Surrogate-model predictions

Formula & Functional & Work of separation per unit area [J/m^2] \\
\hline
P63mc GaN(10-10) on I41/amd TaBO4(110) & surrogate r2SCAN+rVV10 & 1.2 \\